formula & space group & system & theory & remark & result \\
\hline
Sr$_{2}$BaWO$_{6}$ & #14 & - & ML-r2SCAN+U and HSE06 & - & static relative permittivity 24.0 \\
C$_{22}$H$_{18}$N$_{4}$O$_{2}$ & #2 & - & ML-r2SCAN+rVV10 & - & conduction-band effective mass 5.2 m_0 \\
Mn3Nb2Fe4B2Ir2O18 & C2/m & - & ML-DFT-r2SCAN & - & conduction-band effective mass 5.2 m_0 \\
Cs$_{2}$B$_{2}$Si$_{3}$O$_{10}$ & #43 & - & ML-DFT-r2SCAN & - & conduction-band effective mass 0.49 m_0 \\
amorphous Si$_{52}$In$_{29}$Ge$_{3}$S$_{16}$ & - & - & ML-r2SCAN with HSE06's shift & a learned potential made the glass; this method failed a lab check & predicted Tauc gap 0.85 eV \\
BaAgSb(0001)/GaAs(110) junction & - & - & ML-r2SCAN+rVV10 & this method failed a lab check & work per unit area to separate the interface into two free surfaces 0.51 J m⁻² \\
(112)-oriented C$_{20}$H$_{30}$Br$_{2}$Th surface & #2 & - & ML-r2SCAN+rVV10 & - & specific surface energy 0.12 J m⁻² \\
Lu$_{4}$Sc$_{8}$TiSn$_{2}$O$_{24}$ & #4 & - & ML-DFT-r2SCAN & - & shear modulus of elasticity 82 GPa \\
(31$\bar{1}$)-oriented Sr$_{2}$MgWO$_{6}$ surface & #12 & from the bulk band edges & ML-DFT-r2SCAN & - & VBM depth below vacuum 6.69 eV \\
SiGe(110) contacted by Mo$_{2}$S$_{3}$ & - & - & ML-r2SCAN with HSE06 band edges & this method failed a lab check & n-type barrier height 0.57 eV \\
GaN(0001) contacted by PdBi$_{2}$ & - & - & ML-DFT-r2SCAN & - & specific interfacial energy 1.61 J m⁻² \\
KSc2Ta7C9 & P4/mmm & - & ML-DFT-r2SCAN & - & bulk modulus 160 GPa \\
MgAc$_{5}$Te$_{8}$ & #82 & - & ML-r2SCAN+rVV10 & - & predicted electronic band gap 0.00 eV \\
(10$\bar{1}$4)-oriented LaBO$_{3}$ surface & #167 & - & ML-r2SCAN+rVV10 & - & VBM depth below vacuum 5.86 eV \\
CeCdH$_{6}$ & #148 & - & ML-DFT-r2SCAN & - & electronic part of the relative permittivity at the r²SCAN level 8.1 \\
amorphous Ti44Ta31Zr25 oxide & - & - & ML-r2SCAN+rVV10 & a learned potential made the glass & dens. 5.74 g/cm^3 \\